Predictions of a model fitted to DFT for known or invented materials (not calculations)

ML-r2SCAN on a learned potential's paths gives Mo vacancy migration in Mo₅Rh₄ in No. 139 (path: the easiest) a barrier height for migration of 1.70 eV.
ML-r2SCAN+rVV10 predicts that Pm-3n Nb3Au(100) on Fd-3m ZnAl2S4(110), fit 2 (remark: this method failed a lab check) has an ideal work of separation (W_sep) of 2.13 J m-2.
ML-DFT-r2SCAN gives Fe in Al at 400 K a free energy of solute segregation to grain boundaries of -0.36 eV.
ML-DFT-r2SCAN predicts that Ca6La6Nb4Te3S11 in I4/mmm has an enthalpy of formation of -1.94 eV atom⁻¹.
ML-DFT-HSE06 predicts that Ca₄SbAsH₂ in No. 4 has a predicted energy gap of 1.81 eV.
ML-DFT-r2SCAN gives Pd₄GeTe₃ in No. 63 a predicted energy gap of 0.00 eV.
ML-DFT-r2SCAN gives ZrAl₂ (zirconium dialuminide) in No. 141 a room-temperature resistivity of 17.1 μΩ-cm.
ML-r2SCAN+D3 predicts that amorphous GeSbSe (atomic ratio Ge:Sb:Se = 4:13:83) (remark: a learned potential made the glass) has a ΔEf of -0.01 eV atom⁻¹.
ML-DFT-r2SCAN gives MnTaTi₃ in No. 12 an unscreened plasma frequency of 3.03 eV.
ML-r2SCAN+rVV10 gives amorphous As29Si13Se21Te37 (remark: a learned potential made the glass) a Young's modulus (Y) of 16.6 GPa.
ML-DFT-r2SCAN gives In3Fe9Au6C4 in Cm an incompressibility of 135 GPa.
ML-DFT-r2SCAN gives V-doped Al at 600 K a free energy of solute segregation to grain boundaries of -0.22 eV.